ML-DFT-r2SCAN predicts that the (130) surface of Sc2Fe2CuSi5Rh4 in Ibam has a γ_surf of 1.83 J m-2.
ML-r2SCAN+rVV10 gives a (10-10)-oriented surface of Ba2Ca2Fe2O7 in P63/mmc a γ_surf of 1.11 J m-2.
ML-DFT-r2SCAN gives a (211)-oriented surface of Mo2OsSi in P42/mmc a γ_surf of 2.46 J m-2.
ML-DFT-r2SCAN predicts that a (13-3)-oriented surface of Ge5C2N4 in Cm has a γ_surf of 1.79 J m-2.